ML estimates for possibly hypothetical materials.

| Crystal | Space group | Case | Theory | Result |
|---|---|---|---|---|
| Sn2AgScPo4 | P1 | - | ML-r2SCAN | mean lattice thermal conductivity with one isotope of each element at 300 K by the Boltzmann equation in r2SCAN 0.48 W/(m K) |
| AgPu2Rb4P4O17 | P-1 | at T = 300 K | ML-r2SCAN | isotopically pure lattice thermal conductivity 0.86 W/(m K) |
| SrTiF5 (strontium titanium fluoride) | P21/c | at T = 300 K | ML-r2SCAN+U | isotopically pure lattice thermal conductivity 1.62 W/(m K) |
| europium orthophosphate (EuPO4) | I41/a | at T = 300 K | ML-r2SCAN | isotopically pure lattice thermal conductivity 5.9 W/(m K) |
| boron monoselenide (BSe) | P-6m2 | at T = 300 K | ML-r2SCAN+rVV10 | isotopically pure lattice thermal conductivity 127 W/(m K) |
| Ga2Te3 | R-3 | at 300 K | ML-r2SCAN+rVV10 | isotopically pure lattice thermal conductivity 1.04 W/(m K) |
| Li2MgSi | F-43m | temperature: 300 | ML-r2SCAN | mean lattice thermal conductivity with one isotope of each element at 300 K by the Boltzmann equation in r2SCAN 4.0 W/(m K) |
| ScInN2 (scandium indium nitride) | I41/amd | temperature: 300 | ML-r2SCAN | mean lattice thermal conductivity with one isotope of each element at 300 K by the Boltzmann equation in r2SCAN 11.2 W/(m K) |
| Zn2Cd4Ga3Te12Au3 | C2221 | - | ML-r2SCAN+rVV10 | mean lattice thermal conductivity with one isotope of each element at 300 K by the Boltzmann equation in r2SCAN 0.54 W/(m K) |
| Mg2VN3 | Imm2 | temperature: 300 | ML-r2SCAN | mean lattice thermal conductivity with one isotope of each element at 300 K by the Boltzmann equation in r2SCAN 50 W/(m K) |
| CdSiP2 | I-42d | at 300 K | ML-r2SCAN | isotopically pure lattice thermal conductivity 13.4 W/(m K) |
| Ba2PbSe4 (barium lead selenide) | Ama2 | - | ML-r2SCAN | mean lattice thermal conductivity with one isotope of each element at 300 K by the Boltzmann equation in r2SCAN 0.40 W/(m K) |
| BaZnO2 | Pnma | - | ML-r2SCAN | mean lattice thermal conductivity with one isotope of each element at 300 K by the Boltzmann equation in r2SCAN 3.7 W/(m K) |
| C24H36N2NiO8 | P1 | temperature: 300 | ML-r2SCAN | mean lattice thermal conductivity with one isotope of each element at 300 K by the Boltzmann equation in r2SCAN 1.43 W/(m K) |
| Zr2Hf2La2Sb2CO12 | P-1 | at T = 300 K | ML-r2SCAN | isotopically pure lattice thermal conductivity 2.44 W/(m K) |
| PtZrO4 (platinum zirconium oxide) | Pbca | - | ML-r2SCAN | mean lattice thermal conductivity with one isotope of each element at 300 K by the Boltzmann equation in r2SCAN 15.2 W/(m K) |
| P11H3 | Cm | at 300 K | ML-r2SCAN | isotopically pure lattice thermal conductivity 6.4 W/(m K) |
| cadmium metaphosphate (CdP2O6) | P-31m | at T = 300 K | ML-r2SCAN | isotopically pure lattice thermal conductivity 14.6 W/(m K) |
| Cs3LaW2O9 | R3 | at 300 K | ML-r2SCAN | isotopically pure lattice thermal conductivity 0.94 W/(m K) |
| CdSc2O4 | F-43m | at 300 K | ML-r2SCAN+U | isotopically pure lattice thermal conductivity 13.7 W/(m K) |
| CdHgAs8 (cadmium mercury arsenide) | P21 | temperature: 300 | ML-r2SCAN | mean lattice thermal conductivity with one isotope of each element at 300 K by the Boltzmann equation in r2SCAN 0.55 W/(m K) |
| Co3BSn3Ge3Te6 | R3 | - | ML-r2SCAN | mean lattice thermal conductivity with one isotope of each element at 300 K by the Boltzmann equation in r2SCAN 5.7 W/(m K) |
| Rb2Pd4U6S17 | P-31m | - | ML-r2SCAN+rVV10 | mean lattice thermal conductivity with one isotope of each element at 300 K by the Boltzmann equation in r2SCAN 1.06 W/(m K) |
| Ag2InBSe4 | I-4 | - | ML-r2SCAN | mean lattice thermal conductivity with one isotope of each element at 300 K by the Boltzmann equation in r2SCAN 0.53 W/(m K) |